Rough figures, taken from calculations and perturbed at random

Crystal & Symmetry & System & Functional & Remark & Fixed-charge binding energy (q = +1) [eV] \\
\hline
HfZrO4 & Pc & gallium at a hafnium site next to yttrium on the hafnium site, an ordered alloy & approximate HSE06 & the host may rearrange around Ga_Hf–Y_Hf(+1); the host may rearrange around Ga_Hf(+1) & 1.06 \\